Estimates, from a fitted model

Columns: ML-estimated refractive index; ML-estimated formation enthalpy [eV per atom]; ML-estimated highest phonon frequency [THz]; ML-estimated Debye temperature [kelvin]
Al0.85Ga0.15N (aluminum gallium nitride) = 2.13, -1.51, 24, 864
Sr0.4Ca0.6Mg2Al2N4 = 2.18, -1.30, 24, 662
Sr4NaB10ClO18F2 = 1.60, -2.97, 47, 499
HgHfSe3 (mercury hafnium selenide) = 3.30, -0.97, 6.9, 165
O1.768PbS0.2 = 2.16, -1.34, 29, 181
Te0.9S0.1 = 4.76, -0.01, 6.6, 150
NaGdSi2O6 = 1.68, -3.26, 31, 494
YbBa4B3S10 = 2.15, -1.70, 27, 241
Rb2BaO2 (rubidium barium oxide) = 1.82, -1.87, 8.4, 200
NH4ZnI3 (P4/mmm) = 1.90, -0.51, 65, 139
Na3GeH5O5.9Se0.1 = 1.53, -1.55, 89, 390
SrSnCr2O6 = 2.12, -2.46, 22, 500
Zn2Cs2Te3O12 = 1.84, -1.49, 26, 314
MnNaF5 = 1.47, -2.67, 20, 324
Zn0.986Te0.7248S0.0302Sb0.259 = 3.02, -0.49, 7.3, 236
Rb8BeN2F4 = 1.65, -1.59, 21, 180
Na2MnBr4 (sodium manganese bromide) = 1.71, -1.58, 6.3, 181
WLi2O6H4 (Pbca) = 1.62, -1.70, 76, 326
Na3Cs3Al2F12 (sodium cesium aluminum fluoride) = 1.41, -3.46, 19, 305
Br4Pt = 2.57, -0.36, 7.5, 126
ScCl2.5I0.5 = 1.88, -2.23, 11, 201
FeCsTeO4 = 1.92, -1.60, 24, 230
Rb2ZnIn4S8 (rubidium zinc indium sulfide) = 2.16, -1.01, 11, 207
Sr2MgV2(H2O5)2 = 1.85, -2.35, 64, 436